Machine-learning estimates, not calculations

β-Ga2O3, migration of the iron interstitial, q=0 / surrogate HSE / migration barrier: 0.16 eV